Estimates, from a fitted model

Columns: ML-estimated c-axis lattice constant [Å]; ML-estimated heat conductivity [W/(cm K)]; ML-estimated incompressibility [GPa]
trigonal PrZnAs<sub>2</sub>Ru (P-3m1), 7.69 0.058 80
Zr2Ni12As7 (P-6), 3.530 0.0219 170
hexagonal strontium cobalt germanide SrCoGe (P6<sub>3</sub>/mmc), 8.58 0.112 40
tetragonal gadolinium vanadium lutetium oxide Gd<sub>0.45</sub>VLu<sub>0.55</sub>O<sub>4</sub> (I4<sub>1</sub>/amd), 6.34 0.070 130
tetragonal Sc<sub>2</sub>AlNi intermetallic (P4/mmm), 6.43 0.284 90
tetragonal Sr<sub>2</sub>CrO<sub>3</sub>FeP (P4/nmm), 13.19 0.0352 100
tetragonal Sc<sub>2</sub>FeIn<sub>8</sub> intermetallic (P4/mmm), 10.24 0.270 70
rhombohedral niobium potassium phosphide NbKP<sub>2</sub> (R-3m), 15.21 0.052 33